* orthorhombic WP2 (tungsten diphosphide) (space group No. 64), (110) surface plane: ML-DFT-r2SCAN WF 5.1 eV
* (210)-oriented monoclinic Ti4Pt2Zn5 surface (space group No. 10): ML-DFT-r2SCAN WF 4.2 eV
* Hf2CuSi4 (space group Cmcm), (101) surface: ML-DFT-r2SCAN WF 4.5 eV
* (14-50)-oriented rhombohedral Ir7YRh6 surface (space group No. 148): ML-DFT-r2SCAN WF 4.8 eV
* (100)-oriented tetragonal PrSr3 surface (space group No. 139): ML-DFT-r2SCAN WF 2.6 eV
* Y4Pd12Ga (space group Im-3m), (321) surface: ML-DFT-r2SCAN WF 4.0 eV
* (01-15)-oriented rhombohedral Mg2PdCu3 surface (space group No. 166): ML-DFT-r2SCAN WF 4.1 eV
* V3CSb (space group Pm-3m), (110) surface: ML-r²SCAN+rVV10 WF 3.9 eV